Estimates, from a fitted model

For each compound: ML-estimated fundamental gap [eV]; ML-estimated heat of formation [eV per atom]; ML-estimated Debye temperature [kelvins]
Cu$_3$NbSe$_3$S, 2.2 -0.61 254
V2AsBi3O12, 2.5 -1.78 311
Bi$_2$La$_8$Se$_{15}$, 1.0 -1.85 231
Mg2Cu4SnW2S12, 1.6 -0.71 257
NaGa$_{2.98}$Al$_{0.02}$Te$_5$, 1.5 -0.57 155
CdHg$_2$Se$_3$, 0.56 -0.38 156
MgB$_2$Te$_4$ [Fd$\bar{3}$m], 1.7 -0.21 207
Tm$_6$BaSi$_7$O$_{24}$ [P2$_1$/m], 6.9 -3.57 461
Bi1.53Ga0.47O3, 2.9 -1.43 272
CsBr$_3$P$_2$O$_{13}$, 4.7 -0.83 250
PtNa$_2$Se$_2$, 1.3 -0.88 188
Fe$_{0.44}$Dy$_{0.56}$NbO$_4$, 2.3 -2.94 451
Al$_4$Sr$_6$B$_{14}$O$_{33}$, 5.6 -3.04 510
InN$_{0.95}$O$_{0.05}$, 1.0 -0.13 382
I$_{0.3}$Cl$_{0.7}$F$_3$, 4.0 -1.02 167
PdK$_2$S$_{10}$, 1.8 -0.51 211
Ba$_3$Gd$_2$P$_4$Se$_{16}$, 2.3 -1.17 183
Na1.6Rb0.4ZnSe2, 2.8 -1.15 223
Cs$_{0.99}$K$_{0.01}$Br, 7.1 -2.11 146
CoBr$_2$O$_6$, 3.7 -0.27 246
CrAsTe$_3$, 0.23 -0.22 191
AlMgPO [R3m], 2.9 -1.92 572
Cr$_5$TlTe$_8$, 0.18 -0.39 189
Zn$_{0.99}$Pd$_{0.01}$O [P6$_3$mc], 3.1 -1.81 422